Ni14Co7Mn15O36 (P3m1); ML-r2SCAN+U; effective mass of holes: 5.9 m_e
ZrPrCl7 (P42/mmc); ML-r2SCAN+rVV10; effective mass of holes: 2.79 m_e